# Properties predicted by machine learning for known or invented materials (not simulated directly)

With ML-DFT-r2SCAN, we obtain for Mg3Cu2Pt2 (Cmmm) a formation energy from the elements of -0.48 eV atom⁻¹.
With ML-DFT-r2SCAN, we obtain for non-crystalline 40SnO2–32ZnO–28TeO2 (mol%) (remark: a learned potential made the glass) a DC dielectric constant of 15.2.
With ML-DFT-r2SCAN, we obtain for SmCuRe2O8 (P4122) a hole effective mass of 10.8 m_0.
With ML-DFT-r2SCAN, we obtain for non-crystalline Al0.46Sc0.28La0.26O1.147N0.235 (remark: a learned potential made the glass) a formation energy per atom of -3.02 eV atom⁻¹.
Calculations on amorphous As27Ge12Sb13S44Se4 with ML-r²SCAN+D3 (remark: a learned potential made the glass) yield a formation energy per atom of -0.12 eV atom⁻¹.
Calculations on Bi2Ga5Ta3P4 (Pmn2_1) with ML-r²SCAN+rVV10 (remark: without LO-TO splitting) yield a top zone-centre optical mode of 405 cm-1.
Calculations on ThAu2Sn (P63/mmc) with ML-DFT-r2SCAN yield a bulk modulus B of 112 GPa.
Calculations on Y in contact with H-terminated diamond(001) with ML-r²SCAN with HSE06 band edges (remark: this method failed a lab check) yield an n-type Schottky barrier of 3.64 eV.
With ML-r²SCAN+rVV10, we obtain for CuSr2LiO2 (P4_2/mnm) a predicted band gap of 0.95 eV.
Calculations on BiSr4P2 (I-42d) with ML-r²SCAN+rVV10 yield a predicted band gap of 0.00 eV.
With ML-r²SCAN+rVV10, we obtain for non-crystalline 48.1Ta2O5–51.9ZrO2 (mol%) (remark: a learned potential made the glass) a modulus of elasticity of 105 GPa.
Calculations on In2ScSbSe2S (P1) with ML-G0W0 with spin-orbit coupling yield a predicted band gap of 1.29 eV.